Output of a DFT surrogate:

ML-r2SCAN+U gives Ba3Sr3Mg2Cu2Ni2O16 (Amm2) a logarithmic derivative of the magnetic moment with respect to volume of 0.8.
ML-r2SCAN gives Ga1 Ge1 Mn2 (Pmm2) a volume of 15 Å³/atom.